1. tetragonal Na2PbP4O12 in I-4: ML-r2SCAN m_n* parallel to the (001) plane 2.6 m₀
2. rhombohedral VNO3 in R-3c: ML-r2SCAN m_n* parallel to the (001) plane 1.8 m₀
3. CsNaGa2H8 in R-3: ML-r2SCAN m_n* parallel to the (001) plane 0.6 m₀
4. tetragonal RaSeS2 in P-42_1m: ML-r²SCAN+rVV10 m_n* parallel to the (001) plane 0.5 m₀
5. trigonal Cs2K4Sn3F18 in P-3m1: ML-r2SCAN m_n* parallel to the (001) plane 0.7 m₀
6. LaS2 in I4/mcm: ML-r²SCAN+rVV10 m_n* parallel to the (001) plane 0.6 m₀
7. tetragonal Na2MgTa2O7 in I4/mmm: ML-r2SCAN m_n* parallel to the (001) plane 0.3 m₀
8. rhombohedral ordered Cd0.8Mg0.2Se in R3m: ML-r²SCAN+rVV10 m_n* parallel to the (001) plane 0.13 m₀
9. BaCaO2 in I41/amd: ML-r2SCAN m_n* parallel to the (001) plane 0.5 m₀
10. tetragonal CsAgMgSe2 in I-4m2: ML-r²SCAN+rVV10 m_n* parallel to the (001) plane 0.24 m₀
11. Ta3AsP6O24 in R3: ML-r2SCAN m_n* parallel to the (001) plane 5 m₀
12. FrAcBe2H8 in P-3: ML-r2SCAN m_n* parallel to the (001) plane 1.1 m₀